These calculated values have been blurred a little, so none is exact

approximate DFT-HSE06 gives a Be–Be defect pair (BeSi–BeSi) in 4H-carborundum (remark: Be_Si–Be_Si(-4) may not be converged; Be_Si–Be_Si can rearrange into a lower defect) a transition level above valence band (-3/-4) of 2.26 eV. approximate DFT-HSE06 predicts that a La–Sn defect pair (LaHf–SnHf) in monoclinic hafnium(IV) oxide [P21/c] (remark: the host may rearrange around La_Hf–Sn_Hf(+1)) has a transition level below conduction band (+1/0) of 5.54 eV. approximate DFT-HSE06 predicts that Li at the Al position (LiAl) in sapphire (aluminum(III) oxide) has a transition level above valence band (0/-1) of 1.7 eV. approximate DFT-HSE06 predicts that In interstitial migration in hexagonal boron nitride (q=+1) has a migration barrier (within the (0 0 1) plane) of 0.27 eV. approximate DFT-HSE06 predicts that an Al–Cu defect pair (Al_Si–Cu_i) in diamond cubic elemental silicon has a binding energy (positive if they attract) (between neutral defects) of 1.12 eV. approximate DFT-HSE06 predicts that a C–Mg defect pair (CO–MgIn) in bixbyite diindium trioxide [Ia-3] (remark: C_O–Mg_In(+5) may not be converged; C_O–Mg_In(+3) has rearranged away from the named sites) has a transition level above valence band (+5/+3) of 2.26 eV. approximate DFT-HSE06 predicts that a S–vacancy defect pair (SO–VO) in β-gallium sesquioxide has a binding energy (positive if they attract) (S_O(+2) + v_O(+2) → S_O–v_O(+4)) of -0.48 eV. approximate DFT-HSE06 predicts that an Al–vacancy defect pair (AlSi–VN) in β-trisilicon tetranitride [P63/m] has a transition level below conduction band (0/-1) of 2.01 eV. approximate DFT-HSE06 predicts that a Hf–vacancy defect pair (HfSi–VO) in alpha-quartz silicon(IV) oxide has a transition level above valence band (0/-1) of 6.88 eV. approximate DFT-HSE06 predicts that a Ge–vacancy defect pair (GeAl–VAl) in wurtzite aluminium nitride [P63mc] (remark: v_Al can rearrange into a lower defect) has a binding energy (positive if they attract) (Ge_Al(+1) + v_Al(-1) → Ge_Al–v_Al(0)) of 1.05 eV. approximate DFT-HSE06 gives Mn interstitial migration in orthorhombic disilicon dinitride oxide (q=0, unpaired electrons: 3) (remark: In HSE06 the form with 5 unpaired electrons is 0.12 eV lower, and its own barrier is 0.47 eV) a migration barrier (along [0 0 1]) of 0.84 eV. approximate DFT-HSE06 gives a missing B atom (VB) in zinc-blende boron monoarsenide a transition level above valence band (-2/-3) of 1.53 eV. approximate DFT-HSE06 gives a Si–Ti defect pair (SiZr–TiZr) in baddeleyite (zirconium(IV) oxide) (remark: some electrons of Si_Zr–Ti_Zr(-2) may be the host's own) a binding energy (positive if they attract) (Si_Zr(-1) + Ti_Zr(-1) → Si_Zr–Ti_Zr(-2)) of 0.36 eV. approximate DFT-HSE06 gives a Li–vacancy defect pair (LiZn–VSe) in cubic zinc monoselenide a transition level above valence band (+1/-1) of 2.03 eV. approximate DFT-r2SCAN gives Be interstitial migration in rutile titanium(IV) oxide (q=+2) a migration barrier (along [0 0 1]) of 0.23 eV. approximate DFT-HSE06 predicts that a Ga–In defect pair (GaAs–InGa) in zinc-blende gallium monoarsenide [F-43m] has a transition level below conduction band (0/-1) of 1.07 eV.